Compound & Symmetry & System & Method & Remark & Result \\
\hline
lanthanum yttrium hafnium oxide LaYHf$_{2}$O$_{7}$ & Imma & - & ML-DFT (r2SCAN) & - & CBM effective mass 1.15 m0 \\
CaAl3 & P63/mmc & - & ML-DFT (r2SCAN) & - & ρ(300 K) 16.6 μΩ cm \\
Ca$_{4}$CdSi$_{2}$N$_{6}$ & Fddd & lithium on the cadmium site & ML-r²SCAN with HSE06 band edges & further charges may be stable & (0/-) CTL above the VBM 0.47 eV \\
Sr2Ca2Ta2O9 & Pnma & - & ML-DFT (r2SCAN) & - & estimated band gap E$_{g}$ 4.28 eV \\
C2/m Ni3Sn4(20-1) on Fm-3m Li3Sb(111) & - & - & ML-r²SCAN+rVV10 with HSE06 band edges & this method failed a lab check & Φ$_{Bn}$ 0.81 eV \\
GaP/GaAs on In$_{0.9375}$Ga$_{0.0625}$P(001) & - & - & ML-HSE06+SOC & this method failed a lab check & conduction-band edge of GaAs above that of GaP -0.11 eV \\
amorphous Al35Si32B28Pt5 oxide & - & - & ML-r²SCAN with HSE06's shift & a learned potential made the glass; this method failed a lab check & estimated optical band gap E$_{g}$ from the Tauc plot 5.60 eV \\
amorphous Hf69Na17Zr14 oxide & - & - & ML-r²SCAN with HSE06's shift & a learned potential made the glass; this method failed a lab check & estimated optical band gap E$_{g}$ from the Tauc plot 5.43 eV \\